Estimates for ideal, clean interfaces

estimated r2SCAN+rVV10 predicts that orthorhombic ScGe (111) grown on hexagonal ZrNi3 (0001) has a work of separation of 2.8 J/m². estimated r2SCAN+rVV10 gives tetragonal K2PtCl4 (201) grown on monoclinic Nb2O5 (111) a work of separation of 0.41 J/m². estimated r2SCAN+rVV10 predicts that hexagonal MoC (10-10) grown on cubic Cu3Au (110) has a work of separation of 3.17 J/m². estimated r2SCAN+rVV10 gives cubic Al (100) grown on cubic TiRe (100) a work of separation of 5.12 J/m².